Surrogate-model predictions

I4/mcm Mo5Si3(110) on I4/mmm In(110) by surrogate r2SCAN+rVV10 → work of separation 2.39 J m-2
hexagonal NbN(101̄0) grown on tetragonal Hf₃Ge(100) by surrogate r2SCAN+rVV10 → work of separation 3.81 J m-2
cubic TmAu(110) grown on trigonal Ti₃O(0001) by surrogate r2SCAN+rVV10 → work of separation 3.2 J m-2
hexagonal Ru(101̄0) grown on trigonal CaCd₂As₂(101̄1) by surrogate r2SCAN+rVV10 (remark: this method failed a lab check: work of separation) → work of separation 2.25 J m-2